Machine-learning estimates, not calculations

ML-estimated HSE06 hybrid DFT predicts that the complex formed by hafnium replacing boron and tantalum replacing boron in h-boron nitride has a binding energy (positive if they attract) (Hf_B(+1) + Ta_B(+1) → Hf_B–Ta_B(+2)) of 0.02 eV.

ML-HSE06 hybrid DFT predicts that the complex formed by lithium replacing silicon and oxygen replacing carbon in 3C-silicon carbide has a binding energy (positive if they attract) (Li_Si(-2) + O_C(+2) → Li_Si–O_C(0)) of 3.82 eV.